Formula	Space group	Theory	∂E$_g$/∂p [meV/GPa]
barium strontium hafnium oxide (BaSr$_2$HfO$_5$)	Immm, orthorhombic	ML-DFT-r2SCAN	7
strontium potassium oxide (Sr$_5$K$_2$O$_8$)	I4/mmm, tetragonal	ML-DFT-r2SCAN	1
Ca5MgO6	C2/m	ML-r2SCAN+U	-3
calcium magnesium oxide (CaMgO$_2$)	Pmmn, orthorhombic	ML-r2SCAN+rVV10	3
B$_2$O$_6$RuSr	R-3, rhombohedral	ML-DFT-r2SCAN	-4
Be$_2$N$_6$Si$_3$Zn	Pm, monoclinic	ML-DFT-r2SCAN	16
C16H12	P21/c	ML-r2SCAN+rVV10	-110
vanadium gallium ruthenium fluoride (V$_2$GaRuF$_{12}$)	R-3, rhombohedral	ML-r2SCAN+U	-2